README: all listed values are machine-learned estimates of what the stated method would give and should not be cited as calculations or measurements. Some random noise has been added.

System: a substitutional Sn impurity paired with vanadium in an interstitial position in diamond cubic silicon (Fd$\bar{3}$m); functional: surrogate HSE; association energy (neutral defects, positive means attraction): about 0.6 eV.
Turning to the As-on-Si substitution at the interface between Ga (α-gallium) and SiGe(001) (remark: an idealized interface), the surrogate r²SCAN segregation energy (best interface site versus semiconductor bulk, negative values favour pile-up) amounts to -1.2 eV.
For the segregation energy (energy change on moving the dopant from inside the semiconductor to its most stable interface site) of a single Cr interstitial at the interface between RhGe and Si(001) (remark: an idealized interface), surrogate r²SCAN yields -1.79 eV.
When Cu_i–Br_Ge in zinc-blende SiGe (F-43m, modeled as an ordered alloy) is treated with surrogate HSE, the complex binding energy (positive = bound) for neutral defects is about 1.6 eV.
Estimated relaxed work of separation (impurity left on the energetically preferred surface) for Ir(111) bonded to OsO$_2$(110) with S at 6.6 atoms per nm² in between (remark: this method has passed no lab check, and failed one on pairs that react) (surrogate r2SCAN+rVV10): about 0.7 J m-2.
For the Cu_Ge–In_Ge pair in zinc-blende Si₀.₅Ge₀.₅ (atomically ordered alloy), the pairing energy (energy cost of separating the pair) for neutral pair from neutral constituents at the surrogate HSE level of theory is 0.4 eV.
We report the surrogate HSE complex binding energy (neutral pair from neutral constituents, energy cost of separating the pair) for Sᵢ–Zn_Zr in baddeleyite (ZrO₂) as 2.8 eV.
With exchange and correlation described by surrogate HSE, the vacancy-dopant cluster binding energy (amount by which the neutral cluster lies below all its isolated neutral parts) for the vacancy-centred Si2Te2V cluster in diamond-cubic germanium (Fd-3m) is 4.54 eV.
For Cl at an interstitial site where LaZn$_5$ meets Ge(001) (remark: an idealized interface), surrogate r²SCAN gives the segregation energy (negative when the best interface site is more stable than a site inside the semiconductor) as -3.36 eV.
Within surrogate r²SCAN, the interface segregation energy (referenced to the dopant inside the semiconductor, negative if the best interface site attracts it) for an interface between Y (hcp) and Ge(001) containing C at a site normally held by Ge (remark: an idealized interface) comes to -1.99 eV.
Modelling Pd(111) on Pt-terminated PtCoO$_2$(0001) with 4.2 Mg atoms per square nanometre trapped beneath the film (remark: this method has passed no lab check, and failed one on pairs that react) with surrogate r2SCAN+rVV10, one finds that the work of separation (relaxed, with the impurity staying on whichever surface gives the lower energy) is 3.5 J m-2.
For the interfacial work of separation (both surfaces relaxed, impurity retained by the one that binds it more strongly) of TiAl-terminated Ti$_3$AlC(001) covered first with C at a dose of 8.7e14 cm^-2 and then with K(110) (remark: not checked against measurements), surrogate r²SCAN yields 0.3 J m-2.
What does surrogate r²SCAN give for the dopant segregation energy (positive if the dopant prefers the semiconductor interior to every interface site) of an interstitial Na atom at the interface of Si(111) with an overlayer of ScPd$_3$ (remark: an idealized interface)? -2.68 eV.
In this work, the work of separation after relaxation for the In(101)/Mo$_2$N(100) interface after the addition of O impurities at 7.4e14 cm⁻² (remark: this method has passed no lab check, and failed one on pairs that react) at the surrogate r2SCAN+rVV10 level is about 1.33 J m-2.
The value we adopt for the surrogate r²SCAN segregation energy (minimum dopant energy over interface sites minus its energy within the semiconductor) of an interface between a-Ho$_{0.7}$Si$_{0.3}$O$_{1.41}$N$_{0.16}$ and Ge(001) containing B occupying one Ge site (remark: an idealized interface; a learned potential made the glass) is -2.22 eV.
For the LaGe (relaxed from COD 7222537)/Si(001) heterointerface hosting the W_i defect (remark: an idealized interface), the surrogate r²SCAN segregation energy is about -1.8 eV.
Using surrogate HSE, we find that the binding energy of the added interstitial for one H atom in an interstitial position trapped by a vacancy whose nearest neighbours include four P in diamond-cubic Ge (remark: all defects neutral) is about 2.15 eV.
